Rough figures, taken from calculations and perturbed at random.

In the case of In diffusing interstitially in wurtzite AlN (singly positive) (remark: r2SCAN's barrier changed by +0.47 eV from the smaller supercell to the larger, so it may not be converged in the cell's size), the energy barrier for migration within the (0 0 1) plane from approximate HSE is 0.76 eV.
For Se for Si in plane 4 (site 1, with 2 Ge and 2 Si as neighbours) at a contact of amorphous Ti0.50(Si,Ge)0.50 on Si0.5Ge0.5, sample 14, the change in electron Schottky barrier height expected from approximate r2SCAN (VASP, unrelaxed) is about -0.5 eV.
Based on approximate r2SCAN+rVV10 with HSE06 band edges, the conduction band offset of Sb₂Te₂Se with respect to SnS₂ for Sb2Te2Se on SnS2 is estimated at 0.2 eV.
As for an amorphous Ti₀.₅₀(Si,Ge)0.50 contact to Si₀.₅Ge₀.₅ with Sb substituted for Si at film site 6 (coordinated to 4 Ti and 2 Si, wide sample 10), the change in electron Schottky barrier height with approximate r2SCAN (VASP, relaxed, spin orbit: False) comes out at about 0.0 eV.
What does approximate HSE give for the Eb for (B(Si)–Hᵢ)²⁻ from B(Si)⁻ + Hᵢ⁻ (energy cost of separating the pair) of a complex of a substitutional B impurity at the Si site and an interstitial H atom in beta-Si₃N₄ (P6₃/m, No. 176)? about -0.1 eV.
Here the Eb for Fermi level at the host's own trapped hole's level (energy cost of separating the pair) for a complex of a substitutional Si impurity at the Hf site and a substitutional Ti impurity at the Hf site in monoclinic HfO₂ (P2₁/c, No. 14) (remark: the host may rearrange around Si_Hf–Ti_Hf(+2)) is given by approximate HSE as about 0.4 eV.
The table lists the approximate r2SCAN+rVV10 with HSE06 band edges valence band offset of Bi₂Te₃ with respect to SnSe₂ for a vertical SnSe₂/Bi₂Te₃ heterostructure of monolayers (remark: this method failed a lab check: barrier for holes) as 0.4 eV.
Checked the approximate HSE Eb for neutral pair from neutral constituents (energy cost of separating the pair) for a complex of a substitutional Ga impurity at the Mg site and a substitutional Sc impurity at the Mg site in MgO (magnesium oxide) (Fm3̄m, No. 225) and got about 1.23 eV.
According to approximate HSE, the E_CBM - E(0/-) for a complex of a S substitutional and a Sn substitutional in diamond (C) (remark: S_C–Sn_C(0) has rearranged away from the named sites; the host may rearrange around S_C–Sn_C(0); S_C–Sn_C(0) may not be converged; S_C–Sn_C(-1) has rearranged away from the named sites; the host may rearrange around S_C–Sn_C(-1); S_C–Sn_C(-1) may not be converged) equals 1.8 eV.
Question: For a complex of a substitutional P impurity at the Te site and a substitutional P impurity at the Te site in sphalerite-type CdTe (remark: a lower state of P_Te–P_Te(+1) may be missing), what is the E(2+/+) - E_VBM in approximate HSE? Answer: about 0.06 eV.
Approximate r²SCAN three-dimensional diffusion barrier (upper limit) for Na diffusing interstitially in rutile TiO₂ (singly positive): about 1.14 eV.
Q: What is the approximate r2SCAN+rVV10 with HSE06 band edges valence band offset of Cu₂ZnGeS₄ with respect to In₄Sn₃O₁₂ for the Cu₂ZnGeS₄(110) (I4̄2m)/In₄Sn₃O₁₂(001) (P1̄) heterojunction? A: 2.2 eV.
At the approximate r2SCAN (VASP, unrelaxed, k points: 4) level, the change in electron Schottky barrier height for Al for Si in plane 3 (site 1, with 4 Si as neighbours) at a contact of amorphous Ti0.50Si0.50 on Si, sample 11 is about 0.21 eV.
For Si diffusing interstitially in rutile SnO₂ (net charge +4) (remark: In r2SCAN a form with the displaced host atom further from the guest, or the host further rearranged, lies up to 0.2 eV below the lowest compact form), the approximate r²SCAN three-dimensional diffusion barrier (upper limit) is about 3.03 eV.
The lowest energy found relative to the nearest-neighbour configuration for defects 4.91 Å apart in charge state -1 obtained with approximate r²SCAN for Ca on Zr's site next to F on O's site in monoclinic ZrO2 (P21/c) is about 0.67 eV.
Density functional theory with approximate r²SCAN puts the binding energy between a solute atom and a vacancy (positive if favourable) for Pd migration by the vacancy mechanism in Ta (Im-3m, bcc, on Ta's site, paired with a vacancy of Ta) at 0.2 eV.
Modelling a complex of a substitutional C impurity at the N site and a substitutional O impurity at the N site in wurtzite GaN (P6₃mc, No. 186) with approximate HSE, one finds that the Eb for neutral pair from neutral constituents (energy cost of separating the pair) is about 3.10 eV.
